Approximate values from a learned model for known or invented materials (not calculations)

[ML-r²SCAN+rVV10] tetragonal BaTiO3(110) with a trigonal HfS2(0001) overlayer (remark: this method failed a lab check): work of separation W_sep = 0.35 J/m2
[ML-DFT (r2SCAN)] In2AlAs3 (space group I-4m2, No. 119), (116) face: surface energy per unit area = 0.68 J/m2